{"compound": "RbTlZn₂Cl₆ (rubidium thallium zinc chloride)", "space_group": "C2/c", "method": "ML-r²SCAN+rVV10", "predicted energy gap [eV]": 4.57}
{"compound": "tantalum containing dissolved rhodium at 850 kelvin", "method": "ML-r²SCAN", "free energy of grain boundary segregation [eV]": -0.59}
{"compound": "a-Hf₀.₈₄Ti₀.₁La₀.₀₆O₁.₉₇", "method": "ML-r²SCAN+rVV10", "remark": "a learned potential made the glass", "tensile modulus [GPa]": 141}
{"compound": "SnTiO₄ (tin titanium oxide)", "space_group": "Cmmm", "system": "(010) slab", "method": "ML-r²SCAN", "ionisation energy [eV]": 7.52}
{"compound": "a-Si₀.₁₃Te₀.₇₃Se₀.₁₄", "method": "ML-r²SCAN", "remark": "a learned potential made the glass", "static k value": 22.8}
{"compound": "intermetallic NiRu₇", "space_group": "P6̄m2", "method": "ML-r²SCAN", "average linear thermal expansivity at T = 300 K [ppm/K]": 7.2}
{"compound": "intermetallic K₄RuSn₄ (112) surface", "space_group": "P4/mcc", "method": "ML-r²SCAN", "electron work function [eV]": 2.23}
{"compound": "a-As₀.₀₉Te₀.₁₉S₀.₇₂", "method": "ML-r²SCAN+D3", "remark": "a learned potential made the glass", "per-atom formation energy [eV per atom]": 0.06}
{"compound": "As4 Ga1 In3 S4 Sn1 Zn2", "space_group": "P1", "method": "ML-HSE06", "high-frequency dielectric constant": 8.0}
{"compound": "Ag8 Ba7 F32 Na8 Sr1", "space_group": "P1̄", "method": "ML-r²SCAN", "static dielectric constant": 11.0}
{"compound": "intermetallic FeGa₂", "space_group": "I4/mcm", "system": "interstitial Ga (Gaᵢ) diffusion, path: the easiest", "method": "ML-r²SCAN on a learned potential's paths", "diffusion barrier [eV]": 0.26}
{"compound": "Cl1 Hg2 P3", "space_group": "C2/c", "system": "S-on-Cl substitution, growth conditions most conducive to defect formation", "method": "ML-r²SCAN with HSE06 band edges", "remark": "further charges may be stable", "midgap formation energy [eV]": 0.68}
{"compound": "Ag₂RhIrO₄ (silver rhodium iridium oxide)", "space_group": "P3̄m1", "system": "(101̄0) slab", "method": "ML-r²SCAN", "ionisation energy [eV]": 4.80}
{"compound": "AuAl₂ (111)/monolayer WSi₂N₄", "method": "ML-r²SCAN+rVV10", "unrelaxed work of separation W_sep [J/m2]": 0.30}
{"compound": "Ga₂CaO₄ (gallium calcium oxide)", "space_group": "I4̄", "method": "ML-r²SCAN+rVV10", "heat of formation [eV per atom]": -2.44}
{"compound": "Ta3V3C", "space_group": "I41/amd", "method": "ML-PBEsol", "predicted energy gap [eV]": 0.00}
{"compound": "C1 N4 Si2", "space_group": "Aea2", "system": "O-on-N substitution", "method": "ML-r²SCAN with HSE06 band edges", "remark": "further charges may be stable", "(+/0) CTL above the VBM [eV]": 2.74}
{"compound": "a-Nb₀.₅₇Hf₀.₃₃La₀.₁O₂.₂₃₅", "method": "ML-r²SCAN+rVV10", "remark": "a learned potential made the glass", "density [g cm⁻³]": 6.02}
{"compound": "junction between β-(Al₀.₁₂₅Ga₀.₈₇₅)₂O₃ and β-Al₀.₂₅In₀.₅Ga₁.₂₅O₃, pseudomorphic on β-Al₀.₇₅Ga₁.₂₅O₃(2̄01)", "method": "an ML model of a dielectric-dependent hybrid + SOC", "remark": "this method failed a lab check", "VBM of the first layer relative to the second layer [eV]": -0.45}
{"compound": "Br1 N1 Sr2 (101̄1) surface", "space_group": "R3̄m", "system": "from the bulk band edges", "method": "ML-r²SCAN", "ionisation energy [eV]": 3.57}
{"compound": "Mo1 P12 Ru19 Sc6 W2", "space_group": "Cm", "method": "ML-r²SCAN", "Drude plasma frequency [eV]": 1.86}
{"compound": "C2 Li2 O6 Zn1", "space_group": "R3̄", "method": "ML-r²SCAN", "effective mass of electrons [m_0]": 0.99}
{"compound": "titanium containing dissolved copper at 700 kelvin", "method": "ML-r²SCAN", "free energy of grain boundary segregation [eV]": -0.41}
{"compound": "As1 Cd1 Cu2 S4", "space_group": "Pmn2₁", "system": "interchange of one Cu atom and one Cd atom, charge: 0", "method": "ML-r²SCAN", "antisite pair formation energy (nearby sites) [eV]": 0.10}
{"compound": "F4 Hf3 O4", "space_group": "C2/c", "method": "ML-DD-RSH-CAM with spin-orbit coupling", "predicted energy gap [eV]": 8.34}
{"compound": "Ti3Cu4 on CdSe(000-1)", "method": "ML-r²SCAN with HSE06 band edges", "remark": "this method failed a lab check", "barrier height Φ_Bn [eV]": 0.03}
{"compound": "K0.5Na0.5NbO3/KTa0.25Nb0.75O3 on Ba0.5Ca0.5HfO3(001)", "method": "an ML model of a dielectric-dependent hybrid + SOC", "remark": "this method failed a lab check", "VBM of the first layer relative to the second layer [eV]": 0.09}
{"compound": "junction between AlPSb (Sb content 75%) and HgMgSe (Hg content 31.25%), pseudomorphic on GaSb(001)", "method": "ML-HSE06 + SOC", "remark": "this method failed a lab check", "CBM of the second layer relative to the first layer [eV]": -0.67}
{"compound": "Mn1 O1 S3 Sr2", "space_group": "P2", "method": "ML-r²SCAN+rVV10", "rigidity modulus [GPa]": 26.0}
{"compound": "Be3 Li1 Mg6 S14 Sc1 Zn3", "space_group": "Pm", "method": "ML-r²SCAN", "compression modulus [GPa]": 69}
{"compound": "Ge1 Mg6 O8", "space_group": "Fm3̄m", "system": "Li-on-Mg substitution", "method": "ML-HSE06", "remark": "further charges may be stable", "(0/−) CTL above the VBM [eV]": 0.81}
{"compound": "Ga2 S2 Te1", "space_group": "I4₁md", "system": "F-on-S substitution", "method": "ML-HSE06", "remark": "further charges may be stable", "(0/−) CTL above the VBM [eV]": 1.75}